Formula	Functional	Remark	Predicted optical band gap (Tauc) [eV]
amorphous Se-P (17 at.% P, balance Se)	ML-r²SCAN with HSE06's shift	a learned potential made the glass; this method failed a lab check	1.51
amorphous Ge-S-Te (29 at.% S and 16 at.% Te, balance Ge)	ML-r²SCAN with HSE06's shift	a learned potential made the glass; this method failed a lab check	0.49
amorphous Si95Ca5 oxynitride with 38% N	ML-r²SCAN with HSE06's shift	a learned potential made the glass; this method failed a lab check	5.31
amorphous yttrium aluminum bismuth titanium oxide (Al/(Y+Al+Bi+Ti) = 0.3, Bi/(Y+Al+Bi+Ti) = 0.2, Ti/(Y+Al+Bi+Ti) = 0.04)	ML-r²SCAN with HSE06's shift	a learned potential made the glass; this method failed a lab check	3.98
amorphous Ge3Sb7	ML-r²SCAN with HSE06's shift	a learned potential made the glass; this method failed a lab check	0.27
amorphous hafnium niobium oxide (Hf0.9Nb0.1O2.05)	ML-r²SCAN with HSE06's shift	a learned potential made the glass; this method failed a lab check	4.52
amorphous SnZrON (24.4 at.% Sn, 13.2 at.% Zr, 36.8 at.% O and 25.6 at.% N)	ML-r²SCAN with HSE06's shift	a learned potential made the glass; this method failed a lab check	2.46
amorphous O52Si48 oxide	ML-r²SCAN with HSE06's shift	a learned potential made the glass; this method failed a lab check	6.63
amorphous Pb13Se87	ML-r²SCAN with HSE06's shift	a learned potential made the glass; this method failed a lab check	1.17
amorphous Al73Co22La5 oxide	ML-r²SCAN with HSE06's shift	a learned potential made the glass; this method failed a lab check	4.49
amorphous W81Ba11Hf8 oxide	ML-r²SCAN with HSE06's shift	a learned potential made the glass; this method failed a lab check	4.14
amorphous AlMgSrON (35.7 at.% Al, 8.5 at.% Mg, 2.8 at.% Sr, 29.1 at.% O and 23.8 at.% N)	ML-r²SCAN with HSE06's shift	a learned potential made the glass; this method failed a lab check	3.94
amorphous LaSiZrON (23 at.% La, 10 at.% Si, 8.8 at.% Zr, 30.3 at.% O and 27.9 at.% N)	ML-r²SCAN with HSE06's shift	a learned potential made the glass; this method failed a lab check	3.29
amorphous zirconium lanthanum bismuth oxide (La/(Zr+La+Bi) = 0.41, Bi/(Zr+La+Bi) = 0.12)	ML-r²SCAN with HSE06's shift	a learned potential made the glass; this method failed a lab check	4.20
amorphous SiBON (22.4 at.% Si, 16.9 at.% B, 41.9 at.% O and 18.8 at.% N)	ML-r²SCAN with HSE06's shift	a learned potential made the glass; this method failed a lab check	5.43
amorphous silicon lanthanum boron oxide (La/(Si+La+B) = 0.23, B/(Si+La+B) = 0.14)	ML-r²SCAN with HSE06's shift	a learned potential made the glass; this method failed a lab check	6.58
amorphous Si73B17Al6Ca4 oxynitride with 13% N	ML-r²SCAN with HSE06's shift	a learned potential made the glass; this method failed a lab check	6.21
amorphous Se-Sb-Ga-S (34 at.% Sb, 20 at.% Ga and 7 at.% S, balance Se)	ML-r²SCAN with HSE06's shift	a learned potential made the glass; this method failed a lab check	0.85
amorphous Se-Hf-Ge (33 at.% Hf and 27 at.% Ge, balance Se)	ML-r²SCAN with HSE06's shift	a learned potential made the glass; this method failed a lab check	1.91
amorphous tellurium niobium bismuth oxide (Te0.77Nb0.12Bi0.11O2.005)	ML-r²SCAN with HSE06's shift	a learned potential made the glass; this method failed a lab check	3.56
amorphous bismuth germanium oxide (Ge/(Bi+Ge) = 0.28)	ML-r²SCAN with HSE06's shift	a learned potential made the glass; this method failed a lab check	3.48
amorphous Sb54Ge6Se40	ML-r²SCAN with HSE06's shift	a learned potential made the glass; this method failed a lab check	0.56
amorphous silicon phosphorus boron zirconium oxide (P/(Si+P+B+Zr) = 0.28, B/(Si+P+B+Zr) = 0.25, Zr/(Si+P+B+Zr) = 0.05)	ML-r²SCAN with HSE06's shift	a learned potential made the glass; this method failed a lab check	6.33
amorphous SiBaON (32.4 at.% Si, 10.2 at.% Ba, 21.8 at.% O and 35.5 at.% N)	ML-r²SCAN with HSE06's shift	a learned potential made the glass; this method failed a lab check	4.36
amorphous silicon aluminum lanthanum oxide (Al/(Si+Al+La) = 0.33, La/(Si+Al+La) = 0.28)	ML-r²SCAN with HSE06's shift	a learned potential made the glass; this method failed a lab check	6.43
amorphous SiAlON (31.1 at.% Si, 7.3 at.% Al, 38.8 at.% O and 22.8 at.% N)	ML-r²SCAN with HSE06's shift	a learned potential made the glass; this method failed a lab check	5.47
amorphous Hf53Al42Ti5 oxide	ML-r²SCAN with HSE06's shift	a learned potential made the glass; this method failed a lab check	4.50
amorphous Si-doped GeO2 (12 cation % Si)	ML-r²SCAN with HSE06's shift	a learned potential made the glass; this method failed a lab check	5.06
amorphous Te-Se-Sb (23 at.% Se and 6 at.% Sb, balance Te)	ML-r²SCAN with HSE06's shift	a learned potential made the glass; this method failed a lab check	0.56
amorphous silicon lanthanum phosphorus oxide (La/(Si+La+P) = 0.3, P/(Si+La+P) = 0.04)	ML-r²SCAN with HSE06's shift	a learned potential made the glass; this method failed a lab check	6.59
amorphous silicon aluminum zirconium oxide (Al/(Si+Al+Zr) = 0.27, Zr/(Si+Al+Zr) = 0.11)	ML-r²SCAN with HSE06's shift	a learned potential made the glass; this method failed a lab check	5.85
amorphous Ni85Co15 oxide	ML-r²SCAN with HSE06's shift	a learned potential made the glass; this method failed a lab check	3.82